ML-DFT-r2SCAN gives Sr₂BiTaO₆ (space group C2/m, No. 12) a shear elastic modulus of 52 GPa.
ML-DFT-r2SCAN predicts that BaTiGeIr₂Au₄ (space group I-4m2, No. 119) has a shear elastic modulus of 38 GPa.
ML-r2SCAN+rVV10 predicts that Li2In2Ag2SbRhO12 (space group Pc) has an electron effective mass of 5 m_e.
ML-HSE06 + SOC gives the In₀.₅₆₂₅Ga₀.₄₃₇₅As/Al₀.₆₈₇₅Ga₀.₃₁₂₅As₀.₈₇₅P₀.₁₂₅ heterojunction grown on GaP(110) (remark: this method failed a lab check) a conduction band offset ΔEc (positive if lower in In₀.₅₆₂₅Ga₀.₄₃₇₅As) of 0.3 eV.
ML-DFT-r2SCAN gives ScCo4Cu (space group C2/m) a B0 of 151 GPa.
ML-DFT-r2SCAN predicts that the (110) facet of K₂Ba₂OTe₂ (space group I4/mmm, No. 139) has an ionization potential (IP) of 3.4 eV.
ML-r2SCAN+rVV10 gives beta-zirconium nitride chloride (at 300 K) a monoisotopic lattice thermal conductivity of 15 W m⁻¹ K⁻¹.
ML-DFT-r2SCAN gives MnV₁₁N₆H₂ (space group Cm, No. 8) a B0 of 240 GPa.